Machine-learning estimates, not calculations

Within ML-estimated HSE06, a complex of interstitial N and the Mn_i defect at nearest-neighbour separation in zinc-blende ZnSe (remark: shallow levels aren't counted) is found to have a depth of the +2/+1 level below the CBM of 1.69 eV. Within surrogate HSE06, Fe on Hf's site next to Ti on Hf's site in monoclinic HfO2 (remark: shallow levels aren't counted) is found to have a -2/-3 transition level relative to the CBM (downward) of 1.43 eV. Within ML-predicted HSE06, a complex of nitrogen in place of one oxygen atom and a Ni_i interstitial in wurtzite ZnO (remark: shallow levels aren't counted) is found to have a ε(+2/+1) measured down from the conduction band edge of 2.32 eV. Within ML-predicted HSE06, Mg on Be's site next to interstitial N in wurtzite BeO (remark: shallow levels aren't counted) is found to have a transition level below conduction band (+2/+1) of 8.37 eV. A F_i interstitial next to a Ni interstitial in silicon was studied in ML-predicted HSE06 (remark: shallow levels aren't counted), where its depth of the +1/-1 level below the CBM equals 0.41 eV. Within ML-predicted HSE06, the C_O-V_O pair in alpha-quartz GeO2 [P3121] (remark: shallow levels aren't counted) is found to have a charge transition level (-1/-2) below the conduction band minimum of 0.76 eV. Within estimated HSE06, substitutional Mn on the Hf sublattice paired with Y in place of one Zr atom in Hf0.5Zr0.5O2 in hafnia's polar orthorhombic form, with Hf and Zr in alternate (001) planes (remark: shallow levels aren't counted) is found to have a transition level below conduction band (0/-1) of 4.37 eV. Within surrogate HSE06, substitutional Fe on the Al site directly beside the Fe-on-Al substitution in θ-Al2O3 (remark: shallow levels aren't counted) is found to have a CBM-referenced depth of ε(-1/-2) of 2.04 eV. Within ML-predicted HSE06, the nearest-neighbour pair of the Ga_Zr substitutional defect and a single N interstitial in monoclinic ZrO2 (remark: shallow levels aren't counted) is found to have a ε(+1/0) measured down from the conduction band edge of 2.82 eV. Within ML-predicted HSE06, the N-on-O substitution next to the Sr-on-Ce substitution in fluorite CeO2 (remark: shallow levels aren't counted) is found to have a depth of the +5/+3 level below the CBM of 2.75 eV. La on the Cu site next to Mn substituting for Cu in Cu2O [Pn-3m] was studied in ML-predicted HSE06 (remark: shallow levels aren't counted), where its +1/0 level below the conduction band minimum equals 0.47 eV. Within ML-estimated HSE06, a N_i interstitial beside P substituting for Ga in monoclinic Ga2O3 (remark: shallow levels aren't counted) is found to have a distance of the +1/-1 level below the conduction band of 0.26 eV. Within estimated HSE06, the K_Sn-Cu_i complex in rutile SnO2 (remark: shallow levels aren't counted) is found to have a -1/-2 thermodynamic level below the CBM of 0.2 eV. The 1NN complex of a vacant Ge site with Ta on the Ge sublattice in diamond-cubic Ge [Fd-3m] was studied in estimated HSE06 (remark: shallow levels aren't counted), where its transition level below conduction band (-1/-2) equals 0.32 eV. Within ML-predicted HSE06, Hf at a B site paired with an extra, interstitial Na atom in BN [F-43m] (remark: shallow levels aren't counted) is found to have a charge transition level (+1/0) below the conduction band minimum of 1.59 eV. A Li interstitial beside an As_Ga substitution in wurtzite GaN was studied in estimated HSE06 (remark: shallow levels aren't counted), where its charge transition level (+3/+1) below the conduction band minimum equals 1.35 eV. I replacing a N atom paired with substitutional Zr on the Al sublattice in wurtzite AlN was studied in surrogate HSE06 (remark: shallow levels aren't counted), where its distance of the 0/-1 level below the conduction band equals 0.46 eV. Within estimated HSE06, the Zr_Ga substitutional defect in the first coordination shell of an empty Ga lattice site in zinc-blende GaAs [F-43m] (remark: shallow levels aren't counted) is found to have a transition level below conduction band (0/-1) of 1.15 eV. Within estimated HSE06, the Be_Si-Sn_Si pair in alpha-quartz SiO2 (remark: shallow levels aren't counted) is found to have a E_C − ε(0/-1) of 5.33 eV. Within ML-predicted HSE06, a nearest-neighbor pair of a vacancy on the sulfur site and zirconium in place of one molybdenum atom in 2H-MoS2 [P63/mmc] (remark: shallow levels aren't counted) is found to have an energy of the 0/-1 transition below the conduction band bottom of 1.37 eV. S substituting for C adjacent to the Fe interstitial in 4H-SiC was studied in ML-predicted HSE06 (remark: shallow levels aren't counted), where its energy of the +1/0 transition below the conduction band bottom equals 0.58 eV. Mg at a Hf site paired with substitutional Mg on the Hf sublattice in HfSiO4 [I41/amd] was studied in estimated HSE06 (remark: shallow levels aren't counted), where its transition level below conduction band (+1/0) equals 7.09 eV. Within surrogate HSE06, an extra, interstitial F atom beside Sc at a La site in hexagonal La2O3 (remark: shallow levels aren't counted) is found to have a transition level below conduction band (0/-1) of 4.28 eV. The nearest-neighbour pair of substitutional F on the P site and S substituting for P in zinc-blende InP [F-43m] was studied in ML-HSE06 (remark: shallow levels aren't counted), where its distance of the +3/+1 level below the conduction band equals 0.82 eV. Within surrogate HSE06, Nb on Sc's site next to interstitial F in cubic Sc2O3 (remark: shallow levels aren't counted) is found to have a ε(0/-1) measured down from the conduction band edge of 1.18 eV. Li on the Si sublattice as a nearest neighbour of substitutional Li on the Si site in β-Si3N4 was studied in ML-predicted HSE06 (remark: shallow levels aren't counted), where its +1/0 thermodynamic level below the CBM equals 5.66 eV. Within surrogate HSE, a vanadium interstitial defect next to a native O interstitial in cubic yttrium oxide [Ia3̄, #206] (remark: shallow levels aren't counted) is found to have a transition level below conduction band (+1/0) of 2.53 eV. Within surrogate HSE06, an extra, interstitial N atom beside Mn at a Ca site in CaF2 [Fm-3m] (remark: shallow levels aren't counted) is found to have a charge transition level (+2/+1) below the conduction band minimum of 6.69 eV. The O_C-Na_i complex in C [Fd-3m] was studied in estimated HSE06 (remark: shallow levels aren't counted), where its CBM-referenced depth of ε(0/-1) equals 1.92 eV. Zn on the Si sublattice directly beside substitutional P on the Si site in sinoite (Si2N2O) was studied in estimated HSE06 (remark: shallow levels aren't counted), where its -1/-3 thermodynamic level below the CBM equals 0.71 eV. Mg substituting for Ti next to a single Sn atom replacing Ti in anatase (TiO2) was studied in estimated HSE06 (remark: shallow levels aren't counted), where its distance of the 0/-2 level below the conduction band equals 2.47 eV.